Estimated by a model fitted to DFT

## Cu6Sn5(100)/HfSe3(10-1) interface
ML-estimated r²SCAN+rVV10 results
remark: this method failed a lab check: work of separation
interfacial work of separation: 0.9 J m-2

## GaAs(111)B/Ge(111) interface
ML-estimated r²SCAN+rVV10 results
interfacial work of separation: 1.6 J m-2

## NaMgF3(010)/GaP(110) interface
ML-estimated r²SCAN+rVV10 results
interfacial work of separation: 0.4 J m-2

## V6Si5(011)/Co2Si(101) interface
ML-estimated r²SCAN+rVV10 results
interfacial work of separation: 4.7 J m-2

## LaPt2(111)/ZrW2(111) interface
ML-estimated r²SCAN+rVV10 results
interfacial work of separation: 4.7 J m-2

## PdHg(101)/Ti3Ge(110) interface
ML-estimated r²SCAN+rVV10 results
interfacial work of separation: 2.6 J m-2

## VB(010)/Ti5Si4(101) interface
ML-estimated r²SCAN+rVV10 results
interfacial work of separation: 4.8 J m-2

## YOF(0001)/Li(110) interface
ML-estimated r²SCAN+rVV10 results
remark: this method failed a lab check: a work of adhesion's change between two substrates
interfacial work of separation: 0.7 J m-2

## Ni2Si(001)/YScO3(110) interface
ML-estimated r²SCAN+rVV10 results
remark: this method failed a lab check: work of separation
interfacial work of separation: 1.4 J m-2

## Dy(10-11)/Mo(110) interface
ML-estimated r²SCAN+rVV10 results
interfacial work of separation: 3.4 J m-2

## Hf3AlN(010)/Ca2SnO4(010) interface
ML-estimated r²SCAN+rVV10 results
remark: this method failed a lab check: work of separation
interfacial work of separation: 4.4 J m-2

## F-43m InP(110) on Pnma CaSnO3(010)
ML-estimated r²SCAN+rVV10 results
interfacial work of separation: 1 J m-2

## Si2N2O(100)/rhombohedral Al2O3(0001) interface
ML-estimated r²SCAN+rVV10 results
interfacial work of separation: 1.2 J m-2

## I4/mmm WSi2(001) on P-421m BaSe3(001)
ML-estimated r²SCAN+rVV10 results
remark: this method failed a lab check: work of separation
interfacial work of separation: 1.4 J m-2

## Pd3Sn(111)/AcH2(111) interface
ML-estimated r²SCAN+rVV10 results
interfacial work of separation: 2.2 J m-2

## TbHg(111)/Mg(0001) interface
ML-estimated r²SCAN+rVV10 results
interfacial work of separation: 1.5 J m-2